Approximate values: calculated results with some random noise added.

Approximate r²SCAN+rVV10 with HSE06 band edges hole barrier from the film into the substrate for cubic BAs (110)/rhombohedral AlF₃ (011̄2): about 7.08 eV.
When Pnma LaGaO3(110) on P63mc BeO(0001)A is treated with approximate r²SCAN+rVV10 with HSE06 band edges, the hole barrier from the film into the substrate is 3.7 eV.
The approximate r²SCAN+rVV10 with HSE06 band edges functional places the hole barrier from the film into the substrate for cubic Cu₃TaSe₄ (110)/orthorhombic LaGaO₃ (100) at about 1.7 eV.
For P42/mnm GeO2(110) on F-43m SiC(110), we find the approximate r²SCAN+rVV10 with HSE06 band edges hole barrier from the film into the substrate to be -2.00 eV.
Within approximate r²SCAN+rVV10 with HSE06 band edges, the hole barrier from the film into the substrate for I41/amd TaBO4(100) on P4mm BaTiO3(110) comes to -0.6 eV.
Here the hole barrier from the film into the substrate for tetragonal PrOI (001)/cubic LaAlO₃ (110) (remark: 4f levels left out) is given by approximate r²SCAN+rVV10 with HSE06 band edges as -0.12 eV.
In approximate r²SCAN+rVV10 with HSE06 band edges, the hole barrier from the film into the substrate associated with F-43m AlP(110) on R-3 ZnPtF6(01-12) is 2.13 eV.
The predicted hole barrier from the film into the substrate for rhombohedral CuAlO₂ (011̄2)/orthorhombic GeSe (100), using approximate r²SCAN+rVV10 with HSE06 band edges, is about -1.3 eV.
The short answer is that the approximate r²SCAN+rVV10 with HSE06 band edges hole barrier from the film into the substrate for tetragonal SnF₄ (001)/stannite Cu₂CdGeTe₄ (001) is -5.72 eV.
The short answer is that the approximate r²SCAN+rVV10 with HSE06 band edges hole barrier from the film into the substrate for trigonal PtS₂ (0001)/cubic GaN (110) is 0.73 eV.
The predicted hole barrier from the film into the substrate for rhombohedral CaPtF₆ (011̄2)/rhombohedral AlF₃ (101̄1), using approximate r²SCAN+rVV10 with HSE06 band edges, is about 2.6 eV.
This section concerns Pbam PbZrO3(100) on P41212 SiO2(100), whose hole barrier from the film into the substrate in approximate r²SCAN+rVV10 with HSE06 band edges is 3.74 eV.
Estimated hole barrier from the film into the substrate for cubic La₂Hf₂O₇ (110)/Ruddlesden-Popper Ba₂ZrS₄ (110) (approximate r²SCAN+rVV10 with HSE06 band edges): -1.49 eV.
As for P-3m1 CaZn2As2(0001) on I-42d CuBSe2(110), the hole barrier from the film into the substrate with approximate r²SCAN+rVV10 with HSE06 band edges comes out at 0.8 eV.
Result for cubic Cu₃TaS₄ (100)/α-Bi₂Ti₄O₁₁ (100), approximate r²SCAN+rVV10 with HSE06 band edges level, hole barrier from the film into the substrate: 2.51 eV.
Here the hole barrier from the film into the substrate for P4mm PbTiO3(100) on P4/nmm Bi2OS2(001) is given by approximate r²SCAN+rVV10 with HSE06 band edges as about -0.91 eV.
For rhombohedral Sr₂NBr (101̄1)/tetragonal MgF₂ (100), the hole barrier from the film into the substrate expected from approximate r²SCAN+rVV10 with HSE06 band edges is about 7.0 eV.
